According to ML-r2SCAN, CaAg2Sn (No. 123) has an ε2^inter(5 eV) of 4.84.